Machine-learning estimates for materials that may not exist (not simulated directly):

With ML-r2SCAN+rVV10, we obtain for amorphous Mg0.41Al0.4Ti0.19O1.39 (remark: a learned potential made the glass) a Young's modulus E of 129 GPa.

With ML-r2SCAN+rVV10, we obtain for amorphous Si89Zr11 oxynitride with 66% N (remark: a learned potential made the glass) a Young's modulus E of 184 GPa.

Calculations on amorphous Ge34Se15Ta33Te18 with ML-r2SCAN+rVV10 (remark: a learned potential made the glass) yield a Young's modulus E of 62 GPa.

Calculations on amorphous As9Ge60Si31 with ML-r2SCAN+rVV10 (remark: a learned potential made the glass) yield a Young's modulus E of 85 GPa.

With ML-DFT (r2SCAN), we obtain for amorphous Ni62Si20Zr18 (remark: a learned potential made the glass; the modulus is about 15% above a fully relaxed glass's) a Young's modulus E of 133 GPa.

With ML-r2SCAN+rVV10, we obtain for amorphous Hf77Pt23 oxynitride with 18% N (remark: a learned potential made the glass) a Young's modulus E of 144 GPa.

Calculations on amorphous Bi0.46Zn0.41B0.13O1.295 with ML-r2SCAN+rVV10 (remark: a learned potential made the glass) yield a Young's modulus E of 54 GPa.

With ML-r2SCAN+rVV10, we obtain for amorphous Al10B82H8 (density 2.095 g/cm³) (remark: a learned potential made the glass) a Young's modulus E of 223 GPa.

Calculations on amorphous Al0.47Ca0.32Sn0.21O1.445 with ML-r2SCAN+rVV10 (remark: a learned potential made the glass) yield a Young's modulus E of 107 GPa.

Calculations on amorphous Si0.58B0.42O1.79 with ML-r2SCAN+rVV10 (remark: a learned potential made the glass) yield a Young's modulus E of 42.8 GPa.

Calculations on amorphous Hf0.71Ti0.19Al0.1O1.95 with ML-r2SCAN+rVV10 (remark: a learned potential made the glass) yield a Young's modulus E of 147 GPa.

Calculations on amorphous Si0.76N0.24 (density 2.321 g/cm³) with ML-r2SCAN+rVV10 (remark: a learned potential made the glass) yield a Young's modulus E of 128 GPa.

Calculations on amorphous Ti59Bi41 oxide with ML-r2SCAN+rVV10 (remark: a learned potential made the glass) yield a Young's modulus E of 84 GPa.

With ML-DFT (r2SCAN), we obtain for amorphous B16Cu53Ir31 (remark: a learned potential made the glass; the modulus is about 15% above a fully relaxed glass's) a Young's modulus E of 121 GPa.

With ML-r2SCAN+rVV10, we obtain for amorphous Co17H53N17Si13 (density 1.727 g/cm³) (remark: a learned potential made the glass) a Young's modulus E of 55 GPa.

Calculations on amorphous Si75B25 oxynitride with 43% N with ML-r2SCAN+rVV10 (remark: a learned potential made the glass) yield a Young's modulus E of 121 GPa.

Calculations on amorphous Zn0.65Ga0.22W0.13O1.37 with ML-r2SCAN+rVV10 (remark: a learned potential made the glass) yield a Young's modulus E of 81 GPa.

With ML-DFT (r2SCAN), we obtain for amorphous B25Fe22Ni53 (remark: a learned potential made the glass; the modulus is about 15% above a fully relaxed glass's) a Young's modulus E of 153 GPa.

With ML-r2SCAN+rVV10, we obtain for amorphous Ga21Nb41Se24Te14 (remark: a learned potential made the glass) a Young's modulus E of 69 GPa.

With ML-DFT (r2SCAN), we obtain for amorphous Fe55B16Co29 (remark: a learned potential made the glass; the modulus is about 15% above a fully relaxed glass's) a Young's modulus E of 170 GPa.

Calculations on amorphous B30Cr22Fe23Si25 with ML-DFT (r2SCAN) (remark: a learned potential made the glass; the modulus is about 15% above a fully relaxed glass's) yield a Young's modulus E of 203 GPa.

With ML-DFT (r2SCAN), we obtain for amorphous Ni68W32 (remark: a learned potential made the glass; the modulus is about 15% above a fully relaxed glass's) a Young's modulus E of 170 GPa.

With ML-r2SCAN+rVV10, we obtain for amorphous As47Ge53 (remark: a learned potential made the glass) a Young's modulus E of 55 GPa.

With ML-DFT (r2SCAN), we obtain for amorphous Ta68P17Ir7Pt8 (remark: a learned potential made the glass; the modulus is about 15% above a fully relaxed glass's) a Young's modulus E of 182 GPa.

With ML-r2SCAN+rVV10, we obtain for amorphous Ag46Al30Sn24 oxide (remark: a learned potential made the glass) a Young's modulus E of 93 GPa.

Calculations on amorphous Ti61Mg32Si7 oxide with ML-r2SCAN+rVV10 (remark: a learned potential made the glass) yield a Young's modulus E of 120 GPa.

Calculations on amorphous Ti0.48Y0.41Al0.11OxNy (N/(N+O) = 0.5) with ML-r2SCAN+rVV10 (remark: a learned potential made the glass) yield a Young's modulus E of 133 GPa.

Calculations on amorphous Se67Sn19Zn14 oxide with ML-r2SCAN+rVV10 (remark: a learned potential made the glass) yield a Young's modulus E of 46.6 GPa.

Calculations on amorphous P12Se62Te26 with ML-r2SCAN+rVV10 (remark: a learned potential made the glass) yield a Young's modulus E of 15.3 GPa.

Calculations on amorphous Si50Hf50 oxide with ML-r2SCAN+rVV10 (remark: a learned potential made the glass) yield a Young's modulus E of 90 GPa.

Calculations on amorphous Al0.43Ca0.29Si0.28O1.495 with ML-r2SCAN+rVV10 (remark: a learned potential made the glass) yield a Young's modulus E of 88 GPa.

Calculations on amorphous Si58H42 at 2.425 g/cm³ with ML-r2SCAN+rVV10 (remark: a learned potential made the glass) yield a Young's modulus E of 111 GPa.